Machine-learning estimates, not calculations

According to surrogate r2SCAN+rVV10, a LaZn$_5$ (10-10)/Bi$_2$SiO$_5$ (100) junction (remark: this method failed a lab check: work of separation) has an interface separation energy of 2.4 J/m².
According to surrogate r2SCAN+rVV10, a trigonal SiO$_2$ (10-10)/BaMg$_2$Sb$_2$ (0001) junction has an interface separation energy of 2 J/m².
At the surrogate r2SCAN+rVV10 level, a Sr (111)/Mo-ended Mo$_3$Si (001) (A15 structure) stack (remark: this method has passed no lab check, and failed one on pairs that react) shows a work of interfacial separation per unit area of 1.9 J/m².
According to surrogate r2SCAN+rVV10, Cmcm ZrSi2(021) on Im-3m V(110) has an interface separation energy of 4.3 J/m².
According to surrogate r2SCAN+rVV10, Fm-3m TaN(100) on I4/m Nb4N5(100) has an interface separation energy of 2.5 J/m².
According to surrogate r2SCAN+rVV10, C2/m Ni3Sn4(100) on Fd-3m YRh2(100) has an interface separation energy of 3.5 J/m².
At the surrogate r2SCAN+rVV10 level, a Mo (100)/HfO$_2$ (001) [Pbca] junction (remark: this method failed a lab check: work of separation) shows an interface separation energy of 2.2 J/m².
According to surrogate r2SCAN+rVV10, a VH$_2$ (111)/YGa$_2$ (10-11) junction has an interface separation energy of 1.9 J/m².
At the surrogate r2SCAN+rVV10 level, a ZrN (100)/Co$_2$FeAl (100) junction shows an interface separation energy of 2.8 J/m².
At the surrogate r2SCAN+rVV10 level, Fm-3m Th(110) on Fm-3m AcH2(110) shows an interface separation energy of 1.5 J/m².
According to surrogate r2SCAN+rVV10, a hexagonal C (0001)/NbSe$_2$ (0001) junction has an interface separation energy of 0.3 J/m².
According to surrogate r2SCAN+rVV10, a ZrH$_2$ (101)/Nb$_4$O$_5$ (201) junction has an interface separation energy of 2.5 J/m².
According to surrogate r2SCAN+rVV10, a Ti$_3$AlN (100)/ZrH$_2$ (101) junction has an interface separation energy of 2.5 J/m².
According to surrogate r2SCAN+rVV10, a CoSn (0001)/PtIn$_2$ (110) junction has an interface separation energy of 2.5 J/m².
According to surrogate r2SCAN+rVV10, a PrHg (110)/Cr$_5$B$_3$ (101) junction has an interface separation energy of 3.2 J/m².
At the surrogate r2SCAN+rVV10 level, a ScAl$_3$ (110)/SrTiO$_3$ (100) junction (remark: this method failed a lab check: work of separation) shows an interface separation energy of 2.1 J/m².